Q: What does ML-r2SCAN+rVV10 with HSE06 band edges give for ScPt$_3$(110) [Pm$\bar{3}$m]/Ca$_3$PN(110) [Pm$\bar{3}$m] (remark: this method failed a lab check)?
A: The n-type SBH is 1.09 eV.

Q: What does ML-r2SCAN+rVV10 with HSE06 band edges give for Ti(0001) [P6$_3$/mmc]/CuGaTe$_2$(110) [I$\bar{4}$2d] (remark: this method failed a lab check)?
A: The n-type SBH is 0.47 eV.

Task: estimate the ML-r2SCAN+rVV10 with HSE06 band edges result for Fd-3m TiW(100) [bcc (100)] on I-42d CdSiAs2(101) (remark: this method failed a lab check).
Answer: n-type SBH 0.78 eV

Task: estimate the ML-r2SCAN+rVV10 with HSE06 band edges result for Pt(111) [Fm$\bar{3}$m]/Fe$_2$O$_3$(0001) [R$\bar{3}$c] (remark: this method failed a lab check).
Answer: n-type SBH 1.59 eV